At the ML-DFT (r2SCAN) level, the scandium oxide Sc5O7 (C2/m, No. 12) shows an estimated band gap of 0.00 eV.